Approximate values: calculated results with some random noise added.

The transition level above valence band (+2/+1) that approximate r2SCAN assigns to the complex formed by a hydrogen interstitial defect and the nitrogen self-interstitial in wurtzite AlN is about 0.0 eV.
We consider C on O's site in alpha-Al2O3 (R-3c) (remark: C_O(+6) may not be converged), for which the approximate HSE06 metastable transition level above valence band (+6/+5) is about 1.86 eV.
At the approximate r2SCAN level, the migration barrier (in all three dimensions) for diffusion of oxygen-site carbon via oxygen vacancies in aluminum oxide (Al2O3) (R-3c, corundum, neutral) is 2.59 eV.
Approximate HSE06 + SOC | B for Si in plane 1 (site 3, with 3 Co and 2 Si as neighbours) at a contact of amorphous Co0.50Si0.50 on Si, sample 4 | segregation energy from the bulk | about 0.03 eV
The entry for the complex formed by a scandium dopant on a hafnium site and a fluorine interstitial defect in monoclinic HfO2 (P2_1/c) (remark: Sc_Hf–F_i(0) can rearrange into a lower defect; the host may rearrange around Sc_Hf–F_i(0); Sc_Hf–F_i can rearrange into a lower defect; the host may rearrange around F_i(0); F_i can rearrange into a lower defect) records the approximate HSE06 binding energy (positive if they attract) (between neutral defects) as 0.97 eV.
